Machine-learning estimates, not calculations

Formula  System  Theory  Binding energy (neutral pair from neutral constituents, energy released on pairing) [eV]
4H-carborundum  Si-on-C antisite neighboring a Sb-on-C substitution (SiC–SbC)  ML-HSE06  -0.12